Calculated results with some random noise added

- wurtzite GaN, Ge atom occupying a Ga site paired with a Ga vacancy: approximate HSE06 binding energy of the pair in charge state -2 1.57 eV
- polar orthorhombic HfO2, complex of substitutional Ti on the Hf site and Zr substituting for Hf at nearest-neighbour separation: approximate HSE06 (remark: the host may rearrange around Ti_Hf(+2)) binding energy (positive if they attract) (Ti_Hf(+2) + Zr_Hf(0) → Ti_Hf–Zr_Hf(+2)) 0.11 eV
- 4H-SiC, complex of a vacant Si site and interstitial H: approximate HSE06 (remark: v_Si–H_i can rearrange into a lower defect; v_Si can rearrange into a lower defect) binding energy (positive if they attract) (v_Si(-1) + H_i(-1) → v_Si–H_i(-2)) 3.55 eV